HgBrF? ML-estimated highest phonon frequency is 340 cm⁻¹.
Moreover, NiAu5La (space group P4/mmm) has an ML-estimated c lattice parameter of 6.0 Å.
Take the ML-estimated bulk modulus K of LaMn to be 31 gigapascals.
Inset: AsS4Tm; ML-estimated polycrystalline Poisson's ratio = 0.28.
The ML-estimated ε_∞ of KRu0.01B5.66 is usually quoted as 5.2.
For comparison, ScAgSe2 has an ML-estimated thermal conductivity of 0.9 W/(m K).
SrCu0.08Sb2Mn0.92 features an ML-estimated rigidity of 27.5 gigapascals.
yeah Sm3Mo3O14 has an ML-estimated high-frequency dielectric constant of 5.2
Working with Sn0.08Te0.08Sr0.92Se0.92? Remember its ML-estimated lattice thermal conductivity κ_L is 0.25 W m⁻¹ K⁻¹.
TeSe2 displays an ML-estimated direct gap of 1.14 electron volts.
CuZrGe1.3Si0.7O7; ML-estimated energy gap; 3.8 electron volts
This thesis concerns Y2Se3, which has an ML-estimated E_g of 2.18 eV.